Estimates for ideal, clean interfaces

crystal  theory  remark  work of separation W_sep [J/m2]
tetragonal TiAl(001) on a trigonal MgBr2(0001) substrate  estimated r2SCAN+rVV10  this method failed a lab check: work of separation  0.26